Crystal & Space group & Case & Theory & Remark & Result \\
\hline
hafnium ditelluride (0001) contact to ZnO$_2$H$_2$(001) & - & - & ML-r2SCAN+rVV10 with HSE06 band edges & this method failed a lab check & Schottky barrier Φ$_n$ 2.2 eV \\
LiHgAl$_3$Si$_3$O$_{12}$ & #107 & - & ML-r²SCAN & - & hole effective mass m$_h$* 5 mₑ \\
amorphous SiO$_2$–Ta$_2$O$_5$–WO$_3$ (80 mol% SiO$_2$, 8.1 mol% Ta$_2$O$_5$, 11.9 mol% WO$_3$) & - & - & ML-r2SCAN+rVV10 & a learned potential made the glass & mass per unit volume 3.5 g/cm3 \\
amorphous Si46Sc29Ti25 oxynitride with 24% N & - & - & ML-r²SCAN & a learned potential made the glass & estimated band gap E$_g$ including band-tail states 2.3 eV \\
1L palladium disulfide in contact with vanadium diselenide & - & - & ML-r2SCAN+rVV10 with HSE06 band edges & this method failed a lab check & Schottky barrier Φ$_n$ 1.2 eV \\
Au & - & dilute Mo impurity & ML-r²SCAN & - & solution energy relative to the elemental solute 1.4 eV \\
amorphous B94Sc6 oxide & - & - & ML-r²SCAN & a learned potential made the glass & static k value 4.1 \\
Mo$_2$Be$_{17}$ & #64 & - & ML-r²SCAN & - & modulus of rigidity 151 GPa \\
RaMg$_2$As$_2$ & #164 & - & ML-r2SCAN+rVV10 & - & formation energy -1.1 eV/atom \\
SeH$_4$CH$_2$SeGe$_2$ & #9 & - & ML-r2SCAN+rVV10 & - & hole effective mass m$_h$* 1.8 mₑ \\
P63mc CdBr2(0001) [4H polytype] on R-3m B(01-12) & - & - & ML-r2SCAN+rVV10 & this method failed a lab check & work of separation (WoS) 0.4 J/m² \\
amorphous GeO$_2$–Ta$_2$O$_5$ (83 mol% GeO$_2$, 17 mol% Ta$_2$O$_5$) & - & - & ML-r²SCAN & a learned potential made the glass & static k value 9 \\